Surrogate-model predictions for materials that may not exist:

the LaAl0.75Sc0.25O3/AgSbO3 heterojunction, strained to PbTiO3 (001) was studied in an ML model of a dielectric-dependent hybrid + SOC (remark: this method failed a lab check), where its hole barrier from the first layer into the second equals -0.62 eV. the Ba0.5Sr0.5TiO3/CaZrO3 heterojunction, strained to NdScO3 (001) was studied in an ML model of a dielectric-dependent hybrid + SOC (remark: this method failed a lab check), where its hole barrier from the first layer into the second equals 0.87 eV. Within an ML model of a dielectric-dependent hybrid + SOC, the β-Ga2O3/β-Al1.25In0.5Ga0.25O3 heterojunction, strained to β-Al0.5Ga1.5O3 (001) (remark: this method failed a lab check) is found to have a hole barrier from the first layer into the second of 0.04 eV. Within an ML model of a dielectric-dependent hybrid + SOC, the Ba0.5Pb0.5Zr0.5Ge0.5O3/K0.5Na0.5NbO3 heterojunction, strained to KSbO3 (001) (remark: this method failed a lab check) is found to have a hole barrier from the first layer into the second of 0.57 eV. Bi0.5Y0.5InO3/KTaO3 on SrTiO3(001) was studied in an ML model of a dielectric-dependent hybrid + SOC (remark: this method failed a lab check), where its hole barrier from the first layer into the second equals 1.06 eV. the KNbO3/La0.5Y0.5ScO3 heterojunction, strained to KTaO3 (001) was studied in an ML model of a dielectric-dependent hybrid + SOC (remark: this method failed a lab check), where its hole barrier from the first layer into the second equals 0.12 eV. Within an ML model of a dielectric-dependent hybrid + SOC, the La0.5Bi0.5YO3/AgNb0.75Sb0.25O3 heterojunction, strained to SrHf0.5Ti0.5O3 (001) (remark: this method failed a lab check) is found to have a hole barrier from the first layer into the second of 0.44 eV. Within an ML model of a dielectric-dependent hybrid + SOC, the AgNbO3/BiYO3 heterojunction, strained to LaAlO3 (001) (remark: this method failed a lab check) is found to have a hole barrier from the first layer into the second of -0.29 eV. Within an ML model of a dielectric-dependent hybrid + SOC, the β-Ga2O3/β-Al0.5In0.5GaO3 heterojunction, strained to β-Al1.5Ga0.5O3 (010) (remark: this method failed a lab check) is found to have a hole barrier from the first layer into the second of -0.30 eV. β-Al0.75In0.5Ga0.75O3/β-AlIn0.5Ga0.5O3 on β-Al0.25In0.25Ga1.5O3(−201) was studied in an ML model of a dielectric-dependent hybrid + SOC (remark: this method failed a lab check), where its hole barrier from the first layer into the second equals 0.07 eV. Within an ML model of a dielectric-dependent hybrid + SOC, the β-(In0.125Ga0.875)2O3/β-(Al0.75Ga0.25)2O3 heterojunction, strained to β-Al0.5In0.5GaO3 (010) (remark: this method failed a lab check) is found to have a hole barrier from the first layer into the second of 0.11 eV. Within an ML model of a dielectric-dependent hybrid + SOC, LaScO3/SrSnO3 on Sr0.5Pb0.5Zr0.5Sn0.5O3(001) (remark: this method failed a lab check) is found to have a hole barrier from the first layer into the second of 0.61 eV.